Machine-learning estimates, not calculations

R-3m CuInO2(11-20) on F-43m BeS(110); ML-predicted r2SCAN+rVV10; work of separation 1.4 J/m²
hexagonal NbB2 (11-20)/tetragonal Mo5Si3 (101) stack; ML-predicted r2SCAN+rVV10; work of separation 4.1 J/m²
rutile IrO2 (110)/tetragonal TiAl (110) stack; ML-predicted r2SCAN+rVV10; work of separation 4.7 J/m²
monoclinic Ir4Si5 (001)/orthorhombic CuSbS2 (001) stack; ML-predicted r2SCAN+rVV10 (remark: this method failed a lab check: work of separation); work of separation 1.8 J/m²
hexagonal Ru (10-11)/tetragonal Y2BiO2 (001) stack; ML-predicted r2SCAN+rVV10; work of separation 3.2 J/m²
fcc Pd (100)/orthorhombic Bi2SiO5 (110) stack; ML-predicted r2SCAN+rVV10 (remark: this method failed a lab check: work of separation); work of separation 1.2 J/m²
Nb2O5 (100) covered by Y (0001); ML-predicted r2SCAN+rVV10 (remark: this method failed a lab check: a work of adhesion's change between two substrates); work of separation 3.8 J/m²
cubic LaZn (111)/hexagonal TaB2 (0001) stack; ML-predicted r2SCAN+rVV10; work of separation 3.5 J/m²